Estimates for ideal, clean interfaces

Compound; Functional; Ideal work of separation (W_sep) [J m-2]
C2/m Ni3Sn4(001) on Pm-3m Ba3SnO(100); ML-r²SCAN+rVV10; 1.55